Values estimated by a neural network (not first-principles results).

* Ho3P2Se (P-3m1, no. 164): ML-hybrid DFT (HSE06) (remark: 4f levels left out) predicted band gap Eg 0.00 eV
* YGaAsSe (Pmn2_1, no. 31): ML-r2SCAN+rVV10 shear modulus 39.5 GPa
* amorphous Ta21Cu28Si22Ti29: ML-DFT (r2SCAN) (remark: a learned potential made the glass) mass density ρm 8.40 g cm⁻³
* Zn2CdS3 (C2): ML-DFT (r2SCAN) shear modulus 27.8 GPa